formula  theory  remark  E$_{v}$(first layer) - E$_{v}$(second layer) [eV]
In$_{0.4375}$Ga$_{0.5625}$As$_{0.1875}$P$_{0.8125}$/GaAs$_{0.5625}$P$_{0.3125}$Sb$_{0.125}$ heterojunction on a (001) Ge substrate  ML-HSE06 with spin–orbit coupling  this method failed a lab check  -0.41